Rough figures, taken from calculations and perturbed at random

Compound & Space group & Case & Functional & Remark & Result \\
\hline
monoclinic ZrO2 & - & Zr vacancy beside Nb substituting for Zr & approximate HSE06 & the host may rearrange around Nb_Zr–v_Zr(0); the host may rearrange around v_Zr(-1); v_Zr can rearrange into a lower defect & complex binding energy for total charge 0 0.91 eV \\
α-Al2O3 & R-3c & substitutional F on the O site adjacent to one Y atom in place of a host Al atom & approximate HSE06 & - & binding energy (positive if they attract) (between neutral defects) 0.72 eV \\
monoclinic HfO2 & - & complex of substitutional C on the O sublattice and substitutional Sn on the Hf sublattice & approximate HSE06 & the host may rearrange around C_O–Sn_Hf(+6); C_O–Sn_Hf(+6) may not be converged; the host may rearrange around C_O(+6); C_O(+6) may not be converged & pair binding energy (C_O(+6) + Sn_Hf(0) → C_O–Sn_Hf(+6)) -0.19 eV \\
InGaZnO4 & P2/m & W_In-F_i complex, an ordered alloy & approximate HSE06 & W_In(+3) may not be converged; F_i can rearrange into a lower defect & binding energy with the Fermi level at mid-gap 1.7 eV \\